ML estimates for possibly hypothetical materials (not simulated directly)

| Compound | Functional | Remark | Ideal work of separation [J/m2] |
|---|---|---|---|
| BaMg2P2(10-11) (P-3m1) with a GaN(110) (F-43m) overlayer | ML-r2SCAN+rVV10 | this method failed a lab check | 1.11 |
| SnO(001) (P4/nmm) with a PbS(100) (Fm-3m) overlayer | ML-r2SCAN+rVV10 | this method failed a lab check | 0.34 |
| P-43m Cu3TaTe4(100) on Im-3m W(110) | ML-r2SCAN+rVV10 | this method failed a lab check | 1.82 |
| Pt(100) (Fm-3m) with a SiO2(001) (I-42d) overlayer | ML-r2SCAN+rVV10 | this method failed a lab check | 1.97 |
| InP(111)A (F-43m) with a SrGd2O4(001) (Pnma) overlayer, lattice match 2 | ML-r2SCAN+rVV10 | this method failed a lab check | 1.01 |
| Cu2SnTe3(101) (Imm2) with a Nd2O2S(0001) (P-3m1) overlayer | ML-r2SCAN+rVV10 | this method failed a lab check | 0.53 |
| Ta2O5(100) (C2/c) with a Mg(0001) (P6_3/mmc) overlayer | ML-r2SCAN+rVV10 | this method failed a lab check | 0.96 |
| ZnGeN2(010) (Pna2_1) with a NbN(10-11) (P-6m2) overlayer | ML-r2SCAN+rVV10 | this method failed a lab check | 3.32 |
| Ag2SeO4(011) (Fddd) with a Mg2Si(111) (Fm-3m) overlayer | ML-r2SCAN+rVV10 | this method failed a lab check | 2.05 |
| Pnnm FeSe2(101) on Fm-3m RbF(100) | ML-r2SCAN+rVV10 | this method failed a lab check | 0.23 |
| PaAs2(001) (P4/nmm) with a NiAl(110) (Pm-3m) overlayer | ML-r2SCAN+rVV10 | this method failed a lab check | 1.73 |
| I4/mmm WSi2(001) on Fm-3m Rb2Se(110) | ML-r2SCAN+rVV10 | this method failed a lab check | 0.81 |
| LiZn(100) (Fd-3m) with a TaC(100) (Fm-3m) overlayer | ML-r2SCAN+rVV10 | this method failed a lab check | 1.80 |
| ThTe(110) (Pm-3m) with a Ti3Al(0001) (P6_3/mmc) overlayer | ML-r2SCAN+rVV10 | this method failed a lab check | 2.45 |
| CuTe(001) (Pmmn) with a HfGeTe4(010) (Cmc2_1) overlayer | ML-r2SCAN+rVV10 | this method failed a lab check | 0.24 |
| FeBO3(0001) (R-3c) with a BiInO3(010) (Pna2_1) overlayer | ML-r2SCAN+rVV10 | this method failed a lab check | 1.48 |
| Ba2ZrS4(001) (I4/mmm) with a Rh2O3(010) (Pbcn) overlayer | ML-r2SCAN+rVV10 | this method failed a lab check | 1.57 |
| BaTe(100) (Fm-3m) with a NbN(10-10) (P-6m2) overlayer | ML-r2SCAN+rVV10 | this method failed a lab check | 0.59 |
| Fe3C(010) (Pnma) with an Ag2F(10-10) (P-3m1) overlayer | ML-r2SCAN+rVV10 | this method failed a lab check | 2.68 |
| CoGe2(201) (Cmce) with an AgScSe2(10-10) (P-3m1) overlayer | ML-r2SCAN+rVV10 | this method failed a lab check | 1.26 |
| Cu(110) (Fm-3m) with an InGaP2(100) (P-4m2) [zincblende (110)] overlayer, lattice match 4 | ML-r2SCAN+rVV10 | this method failed a lab check | 2.11 |
| ZrRu(110) (Pm-3m) with a NiMnSb(111) (F-43m) overlayer | ML-r2SCAN+rVV10 | this method failed a lab check | 3.33 |
| R-3m KLaTe2(10-11) on I4/mmm Bi2O2Se(103) | ML-r2SCAN+rVV10 | this method failed a lab check | 0.64 |
| ScSb(100) (Fm-3m) with an Au(111) (Fm-3m) overlayer | ML-r2SCAN+rVV10 | this method failed a lab check | 1.57 |